formula & symmetry & method & predicted least direct gap [eV] \\
\hline
triclinic C13H12Cl2N2BrMn & P-1, no. 2 & ML-DFT-HSE06 & 3.3 \\
monoclinic C8H15Cl3N2O4 & P21, no. 4 & ML-r2SCAN+rVV10 & 4.7 \\
BeNiGe2As4 & C2/m & ML-DFT-HSE06 & 0.7 \\
pyrochlore Cd2Sb2O7 & - & ML-DFT-HSE06 & 2.2 \\
orthorhombic TlScHfSe4 & Pnma, no. 62 & ML-r2SCAN+rVV10 & 1.0 \\
NaCa2YCl8 & P2/m & ML-DFT-HSE06 & 6.1 \\
triclinic Rb4In7GaMo4O26 & P-1, no. 2 & ML-r2SCAN+D4 & 3.4 \\
tetragonal LaGd(AsO4)2 & I-4m2, no. 119 & ML-DFT-r2SCAN & 4.7 \\
SnGe2O6 & P42/mnm & ML-DFT-r2SCAN & 2.1 \\
Cu4As2O9 & Cmcm & ML-DFT-HSE06 & 3.4 \\
trigonal RbAgNpCl6 & P-31c, no. 163 & ML-r2SCAN+rVV10 & 1.4 \\
orthorhombic Sr4NiO5 & Pmmn, no. 59 & ML-r2SCAN+U & 2.3 \\